Q: What does ML-HSE06 give for monoclinic Ca3NbN5 [C2/m]?
A: The estimated E_gap is 2.37 eV.

Task: estimate the ML-HSE06 result for monoclinic RbK2Tl3I6 [C2/m].
Answer: estimated E_gap 3.79 eV

Task: estimate the ML-HSE06 result for hexagonal Dy3Y9Cd12GeCl2O31 [P63/mmc] (remark: 4f levels left out).
Answer: estimated E_gap 3.26 eV

Task: estimate the ML-DD-r2SCANH with spin-orbit coupling result for NaSrPtNbO6 [F-43m].
Answer: estimated E_gap 2.91 eV

Q: What does ML-HSE06 give for triclinic KCdAgHCl5 [P-1]?
A: The estimated E_gap is 4.00 eV.

Q: What does ML-HSE06 give for hexagonal Ba2CuZn2P3 [P63/mmc]?
A: The estimated E_gap is 0.37 eV.

Q: What does ML-GW (G0W0@r2SCAN) give for tetragonal Zn9O2S7 [P-4m2]?
A: The estimated E_gap is 2.70 eV.

Task: estimate the ML-HSE06 result for hexagonal YIn3O3 [P6/mmm].
Answer: estimated E_gap 0.00 eV

Q: What does ML-HSE06 give for monoclinic K2Ag2US4 [C2/m]?
A: The estimated E_gap is 2.15 eV.

Task: estimate the ML-DD-r2SCANH with spin-orbit coupling result for trigonal InCrAsO7 [P-3].
Answer: estimated E_gap 4.66 eV

Task: estimate the ML-HSE06 result for hexagonal La3S3BrCl2 [P-6m2].
Answer: estimated E_gap 3.20 eV

Q: What does ML-HSE06 give for trigonal Y2In2SeBi3 [P3m1]?
A: The estimated E_gap is 0.00 eV.

Q: What does ML-HSE06 with spin-orbit coupling give for trigonal KLiGeF6 [P312]?
A: The estimated E_gap is 9.11 eV.

Task: estimate the ML-HSE06 result for hexagonal AgNbS2 [P63/mmc].
Answer: estimated E_gap 0.20 eV

Task: estimate the ML-HSE06 result for NaMg2GaF8 [Cmmm].
Answer: estimated E_gap 8.49 eV

Task: estimate the ML-HSE06 result for monoclinic CaCu2SnO4 [C2/m].
Answer: estimated E_gap 2.13 eV

Q: What does ML-DD-r2SCANH with spin-orbit coupling give for orthorhombic CaHfSb2O8 [Immm]?
A: The estimated E_gap is 4.64 eV.

Task: estimate the ML-HSE06 result for orthorhombic ZnNiS2 [Pna21].
Answer: estimated E_gap 2.12 eV

Task: estimate the ML-HSE06 result for rhombohedral Cu3AuS2 [R-3m].
Answer: estimated E_gap 2.45 eV

Task: estimate the ML-HSE06 result for monoclinic Na5LiCl6 [C2/m].
Answer: estimated E_gap 6.82 eV

Q: What does ML-HSE06 give for monoclinic WTe4Cl6 [C2/c]?
A: The estimated E_gap is 1.15 eV.

Task: estimate the ML-HSE06 result for orthorhombic Ge3AsF9 [Pbcm].
Answer: estimated E_gap 5.63 eV

Q: What does ML-HSE06 give for monoclinic NaSrSnNbO6 [P21]?
A: The estimated E_gap is 5.07 eV.

Task: estimate the ML-GW (G0W0@r2SCAN) result for Ca2Mg2(CN2)N2 [Pnma].
Answer: estimated E_gap 4.03 eV

Task: estimate the ML-HSE06 result for rhombohedral Ag3Y3SnSe8 [R-3m].
Answer: estimated E_gap 0.47 eV

Task: estimate the ML-HSE06 result for orthorhombic Zn4GaAg4B3Se12 [Pna21].
Answer: estimated E_gap 2.22 eV

Q: What does ML-HSE06 give for monoclinic Fr2Rb2CdP2 [Cm]?
A: The estimated E_gap is 1.03 eV.

Q: What does ML-HSE06 give for orthorhombic La3Bi5O8I4Cl4 [Cmm2]?
A: The estimated E_gap is 2.91 eV.

Task: estimate the ML-HSE06 result for Y5N4 [I4/mmm].
Answer: estimated E_gap 0.00 eV

Q: What does ML-HSE06 give for rhombohedral Rb3NaNp3S8 [R-3m]?
A: The estimated E_gap is 2.32 eV.

Task: estimate the ML-HSE06 result for PtIn6Bi2 [P-62m].
Answer: estimated E_gap 0.00 eV

Task: estimate the ML-HSE06 result for monoclinic ScTiSiO5 [C2/c].
Answer: estimated E_gap 2.75 eV